Estimated by a model fitted to DFT

According to estimated r²SCAN+rVV10, AlAs(110) on a Cu$_3$TaTe$_4$(110) substrate has a work of separation of 0.7 J m⁻².
According to estimated r²SCAN+rVV10, Fm-3m PtSn2(110) on Pm-3m TbHg(111) has a work of separation of 2.1 J m⁻².